Estimates, from a fitted model

# ML-estimated heat of formation [eV/atom]; ML-estimated bulk modulus [GPa]; ML-estimated thermal conductivity κ [W/(m K)]; ML-estimated mean atomic volume [Å³/atom]; ML-estimated Debye temperature [kelvin]
H2Mn3CoO8 | -1.64, 110, 2.92, 9.38, 516
indium(III) chloride | -1.40, 13, 1.69, 26.5, 166
K2Ti0.6Sn1.4O5 | -2.28, 80, 2.06, 14.87, 407
Sr2Mg2Bi4O10 | -2.07, 65, 1.52, 15.52, 290
ScCo2BO5 | -2.41, 150, 3.94, 10.12, 531
EuCu | -0.17, 31, 18.6, 26.7, 171
Na4NbMoBr3O6 | -2.10, 34, 1.02, 18.01, 258
BaCoN2O7 (space group P-1) | -1.17, 36, 1.44, 12.96, 277
Li2ErBr5 | -2.00, 20, 0.68, 26.6, 175
RbCl0.7I0.3O3 | -0.88, 18, 0.74, 17.95, 209
CaC | -0.22, 54, 11.1, 19.59, 395
Al8Ge | -0.04, 77, 96, 16.77, 391
ZnH8SeO8 | -1.08, 26, 1.07, 9.68, 334
SnCl3 | -1.13, 14, 0.82, 28.7, 153
KSnBrF6 | -2.23, 19, 1.21, 18.16, 186
YbZr2 | -0.05, 59, 12.3, 26.6, 196
EuInO3 | -2.72, 170, 6.7, 13.53, 405
Rb4Mg3F10 | -3.51, 58, 2.90, 14.91, 405
VRh5 | -0.20, 250, 44.7, 13.66, 457
Al2CuIn | -0.09, 79, 74, 17.39, 312
Ta2Cl | -0.64, 79, 6.1, 19.44, 225
ZnGe | 0.01, 66, 28.5, 18.66, 308
CrBi | 0.04, 58, 10.9, 22.1, 204
Pd2Bi | -0.30, 120, 18.1, 18.03, 175
ScCrGe | -0.61, 100, 5.7, 16.78, 387
Sr4ZnSe5 | -1.98, 48, 1.54, 28.1, 241
Rb3F8 | -1.59, 17, 0.93, 18.15, 181
CrTe3 | -0.27, 39, 4.24, 26.8, 184
Rb4SnBi4Br14Cl6 | -1.21, 13, 0.288, 34.4, 117
LuBr3 | -2.12, 18, 1.48, 33.2, 136
InClO | -1.70, 37, 6.3, 19.05, 242
Pr2GeS10Sn3 | -1.10, 42, 0.78, 23.7, 244